{"compound": "gold gallium telluride (AuGaTe2)", "space_group": "I-42m", "system": "at 300 K", "method": "ML-r2SCAN", "monoisotopic lattice thermal conductivity [W/m-K]": 1.96}
{"compound": "ordered Rb2Mo1.5W0.5O7", "space_group": "C2/m", "method": "ML-r2SCAN+U", "B_0 [GPa]": 24.4}
{"compound": "Li2(OH)I", "space_group": "Pnma", "system": "I vacancy", "method": "ML-HSE06", "remark": "further charges may be stable", "donor level (+1/0) above E_v [eV]": 4.06}
{"compound": "intermetallic MgNbNi4", "space_group": "F-43m", "method": "ML-r2SCAN", "rigidity modulus [GPa]": 90}
{"compound": "crystalline Tc3ZrN4 gate electrode on a-HfO2", "method": "ML-r2SCAN", "remark": "a learned potential made the glass", "work per unit area to separate the interface without relaxation [J/m2]": 2.29}
{"compound": "neodymium scandium chloride (NdScCl3)", "space_group": "C2/m", "method": "ML-r2SCAN+rVV10", "formation energy from the elements [eV per atom]": -2.17}
{"compound": "intermetallic Ca5Ag5Au2", "space_group": "P-62m", "method": "ML-PBEsol", "intrinsic resistivity at 300 K [μΩ cm]": 12.9}
{"compound": "Sc3Al4BN8", "space_group": "R3", "method": "ML-r2SCAN", "average linear thermal expansion coefficient at 300 K [ppm/°C]": 3.8}
{"compound": "strontium titanium tantalum oxide (Sr2TiTaO6)", "space_group": "Pnma", "system": "at 300 K", "method": "ML-r2SCAN+U", "monoisotopic lattice thermal conductivity [W/m-K]": 4.2}
{"compound": "CuPd(110) on MgTiO3(0001) (ilmenite structure)", "method": "ML-r2SCAN+rVV10 with HSE06 band edges", "φ_Bn [eV]": 2.39}
{"compound": "AlP0.875Sb0.125–Si0.46875Ge0.4375Sn0.09375 heterointerface on GaAs(110)", "method": "ML-HSE06 + SOC", "remark": "this method failed a lab check", "barrier height for holes going from AlP0.875Sb0.125 to Si0.46875Ge0.4375Sn0.09375 [eV]": -0.93}
{"compound": "SnZnCuAgTe4", "space_group": "I-4", "system": "Cr-for-Sn substitution", "method": "ML-HSE06", "remark": "further charges may be stable", "acceptor ionization energy (0/-1) [eV]": 0.19}
{"compound": "BiLaO2Cl2", "space_group": "P4mm", "method": "ML-r2SCAN", "electronic part of the relative permittivity at the r²SCAN level": 4.87}
{"compound": "BaSr2As6Pt6", "space_group": "Cmcm", "method": "ML-MS2", "formation energy from the elements [eV per atom]": -0.81}
{"compound": "Sr5Dy2MgGa5Co", "space_group": "P4/mmm", "method": "ML-r2SCAN", "remark": "4f levels left out", "predicted E_g [eV]": 0.00}
{"compound": "F2ZnIr", "space_group": "Fm-3m", "system": "(110) surface", "method": "ML-r2SCAN", "work function [eV]": 4.86}